Rh$_2$Sc [C2/m, no. 12] by ML-r2SCAN meta-GGA -> universal anisotropy factor A$_U$ 0.5
Ba(110)–Ti-terminated Ti$_2$SC(0001) (211 MAX type) interface by ML-r²SCAN+rVV10 (remark: this method failed a lab check) -> contact angle θ 0 deg